Values estimated by a neural network (not first-principles results)

We ran ML-r2SCAN on NNi$_2$Y$_6$ (space group C2/m) and found that its ρ$_0$ × λ is 28 ×10⁻¹⁶ Ω m². When CaCe$_3$N$_4$ (space group P6$_3$/mmc) is calculated with ML-r2SCAN, the ρ$_0$ × λ is 58 ×10⁻¹⁶ Ω m². We ran ML-r2SCAN+rVV10 on CaInPdS$_2$Zn$_5$ (space group P$\bar{4}$m2) and found that its ρ$_0$ × λ is 24 ×10⁻¹⁶ Ω m². We ran ML-r2SCAN on Ga$_2$Pd$_3$PtSc$_2$ (space group Pmc2$_1$) and found that its ρ$_0$ × λ is 16 ×10⁻¹⁶ Ω m². When V12AuGe3 (space group Pmmm) is calculated with ML-r2SCAN, the ρ$_0$ × λ is 21 ×10⁻¹⁶ Ω m². We ran ML-r2SCAN on Mn24Fe5 (space group Fmm2) and found that its ρ$_0$ × λ is 25 ×10⁻¹⁶ Ω m². When Mg2AlTi9N12 (space group R3m) is calculated with ML-r2SCAN, the ρ$_0$ × λ is 14 ×10⁻¹⁶ Ω m². When B$_6$Nb$_4$Ti (space group Cmmm) is calculated with ML-r2SCAN, the ρ$_0$ × λ is 18 ×10⁻¹⁶ Ω m². When RhYb (space group P4mm) is calculated with ML-r2SCAN, the ρ$_0$ × λ is 13 ×10⁻¹⁶ Ω m². When Au$_3$La$_2$Pd$_4$ (space group C2/m) is calculated with ML-r2SCAN, the ρ$_0$ × λ is 22 ×10⁻¹⁶ Ω m². When ordered Ba$_{0.5}$Ca$_{0.5}$Mg$_{10}$Bi$_2$ (space group Fmmm) is calculated with ML-r2SCAN, the ρ$_0$ × λ is 26 ×10⁻¹⁶ Ω m². We ran ML-r2SCAN on CaGa$_8$La$_4$Pt$_{16}$Y$_3$ (space group R3m) and found that its ρ$_0$ × λ is 22 ×10⁻¹⁶ Ω m². When Cu$_3$LuO$_{12}$Rh$_4$ (space group Im$\bar{3}$) is calculated with ML-r2SCAN+U, the ρ$_0$ × λ is 42 ×10⁻¹⁶ Ω m². We ran ML-r2SCAN on Au$_3$Ir$_4$Rh$_3$V$_2$ (space group P4$_2$/mmc) and found that its ρ$_0$ × λ is 11 ×10⁻¹⁶ Ω m². We ran ML-r2SCAN on NbRu$_6$Sc$_5$ (space group Immm) and found that its ρ$_0$ × λ is 10 ×10⁻¹⁶ Ω m². We ran ML-r2SCAN on RuTaNi4 (space group Pma2) and found that its ρ$_0$ × λ is 14 ×10⁻¹⁶ Ω m².